Machine-learning estimates, not calculations

* zinc-blende GaAs, Ta on the Ga sublattice immediately neighbouring the Mn-on-Ga substitution: ML-estimated HSE06 fixed-charge binding energy (q = -1) 0.2 eV
* argutite (GeO2), Cu_Ge-La_Ge pair: ML-estimated HSE06 (remark: shallow levels aren't counted) thermodynamic -1/-2 level above the valence band 1.5 eV
* tetragonal SrTiO3, nearest-neighbor pair of W on the Sr site and Ta replacing a Sr atom: estimated HSE06 reaction energy gain for Ta_Sr(+2) + W_Sr(+2) → Ta_Sr–W_Sr(+4) 0.15 eV
* 3C-SiC [F-43m], B_Si-Sr_Si pair: ML-predicted HSE06 complex binding energy with E_F at mid-gap 1.06 eV
* α-Al2O3, complex of bromine in place of one oxygen atom and silicon in place of one aluminum atom: estimated HSE06 binding energy of the -2 complex 2.08 eV
* Sc2O3 [Ia-3], Co migration by the interstitial mechanism, bixbyite, charge +2: surrogate HSE06 activation energy for migration 1.34 eV
* HfZrO4 [Pc], nearest-neighbour pair of Y occupying one Hf site and the N_i defect, an ordered alloy: ML-estimated HSE06 (remark: shallow levels aren't counted) energy of the +1/0 transition above the valence band top 2.11 eV
* CdTe [F-43m], Sr_Cd–V_Cd pair in the -2 charge state, zinc-blende: ML-r2SCAN migration energy 1.66 eV